Read every value below as a machine-learned estimate of what the stated method would give, not as a calculation or measurement. Some random noise has been added.

Turning to the interface between Al3Sc(111) and TaN(001) (rock salt structure) containing Cl at an areal density of 7.6 nm^-2 (remark: not checked against measurements), the surrogate r2SCAN work of separation (relaxed separated slabs minus the joined interface, per unit area, with the impurity on its preferred side) amounts to about 0.51 J/m².
Question: For Au(111) on rock salt-type SrO(001) with Cr at 7.6 atoms per nm² trapped beneath the film (remark: this method failed a lab check: a work of adhesion's change between two substrates), what is the relaxed work of separation (cost per unit area of detaching the film, with the impurity on the more favourable face) in surrogate r2SCAN+rVV10? Answer: about 1.54 J/m².
The surrogate HSE06 prediction for the pair dissociation energy (energy needed to split the neutral pair into isolated neutral defects) of the Ti interstitial directly beside interstitial Cl in hexagonal La2O3 is about 4.5 eV.
For an overlayer of Na(110) on rhombohedral perovskite-type LaAlO3(11-20) with F at a dose of 8.7e14 cm^-2 at the buried interface (remark: not checked against measurements), surrogate r2SCAN gives the interfacial work of separation as 1.3 J/m².
In the case of the vacancy-dopant cluster Sb2AsV in Si (Fd-3m), the vacancy-dopant cluster binding energy (amount by which the neutral cluster lies below all its isolated neutral parts) from surrogate HSE06 is 5.1 eV.
Our surrogate HSE06 estimate of the neutral-state binding energy for an extra Cr atom between lattice sites and Ag at a site normally held by Cu in adjacent positions in the Cu2O (Pn-3m) lattice is about 0.84 eV.
For the trapping energy (energy released when the neutral cluster binds one more neutral interstitial) for one Mn atom in an interstitial position held at the S4V cluster in silicon, the surrogate HSE06 value is 1.1 eV.
For the Mo_i defect as a nearest neighbour of an extra Ni atom between lattice sites in HfO2 (P21/c), the surrogate HSE06 defect binding energy (pair and separate parts all uncharged, positive means bound) is about 0.1 eV.
The segregation energy (dopant energy at the best interface site minus that inside the semiconductor) obtained with surrogate r2SCAN for the Ge_Si substitutional defect at the interface of Si(001) with an overlayer of amorphous Ga2O3 (remark: an idealized interface; a learned potential made the glass) is 0.03 eV.
The segregation energy (minimum dopant energy over interface sites minus its energy within the semiconductor) obtained with surrogate r2SCAN for a single W interstitial located at the Si(001)/amorphous ScTaO4 boundary (remark: an idealized interface; a learned potential made the glass) is about 0.6 eV.
The surrogate HSE06 functional places the pair binding energy (energy of the isolated neutral defects minus that of the neutral pair) for an empty N lattice site as a nearest neighbour of Sb at a site normally held by N in wurtzite AlN at about 1.2 eV.
Q: What is the surrogate r2SCAN interfacial work of separation (both surfaces relaxed, impurity retained by the one that binds it more strongly) for the Pd(001)/delafossite-type PtCoO2(11-20) junction incorporating Mn at a coverage of 0.55 ML (remark: not checked against measurements)? A: about 2.7 J/m².
For the pair binding strength (energy by which the neutral pair lies below its separate neutral constituents) for Na at an interstitial site next to the In_Hf substitutional defect in polar orthorhombic HfO2, the surrogate HSE06 value is about 5.0 eV.
According to surrogate r2SCAN, the work of separation after relaxation for a film of W(110) on Ta-ended tungsten carbide-type TaN(0001) with C impurities at 8.3e14 cm⁻² at the interface (remark: not checked against measurements) equals 6.5 J/m2.
The work of adhesion (energy per area to part the interface into relaxed surfaces, leaving the impurity where the energy is lower) obtained with surrogate r2SCAN+rVV10 for Al3Sc(111)/Sn-ended 211 MAX-type Zr2SnC(0001) with 4.7 Si atoms per square nanometre between film and substrate (remark: this method has passed no lab check, and failed one on pairs that react) is 1.5 J/m2.
Estimated interfacial work of separation for TiAl(101) on polar orthorhombic hafnia-type ZrO2(210) with Mn at 7.8 atoms per nm² trapped beneath the film (remark: this method failed a lab check: a work of adhesion's change between two substrates) (surrogate r2SCAN+rVV10): about 1.8 J/m2.
